Neural-network predictions for possibly hypothetical materials (not simulated directly).

Calculations on Sn₃Ir/Al₂O₃ with ML-r2SCAN (remark: a learned potential made the glass) yield a work of separation with slabs frozen at the interface geometry of 0.4 J/m2.

Calculations on crystalline W₃YC₄/HfO₂ with ML-r2SCAN (remark: a learned potential made the glass) yield a work of separation with slabs frozen at the interface geometry of 2.2 J/m2.